Estimates for ideal, clean interfaces

Formula & Method & Remark & Work per unit area to separate the interface into two free surfaces [J/m^2] \\
\hline
AuZn(100) on As$_2$O$_5$(100) & estimated r2SCAN+rVV10 & this method failed a lab check: work of separation & 2.6 \\
NaCl(100) on KF(100) & estimated r2SCAN+rVV10 & - & 0.4 \\
YPtSb(100) on LuN(100) & estimated r2SCAN+rVV10 & - & 1.2 \\
NaErS$_2$(10$\bar{1}$4) on MgBr$_2$(0001) & estimated r2SCAN+rVV10 & - & 0.2 \\
VFeSb(110) on CdTe(110) & estimated r2SCAN+rVV10 & - & 1.3 \\
Fe(110) on ZrGe$_2$(021) & estimated r2SCAN+rVV10 & - & 2.9 \\
YPt$_2$(110) on LaMg$_3$(100) & estimated r2SCAN+rVV10 & - & 3.1 \\
Fm-3m ZrB12(100) on R-3m Sb(0001) & estimated r2SCAN+rVV10 & - & 1.1 \\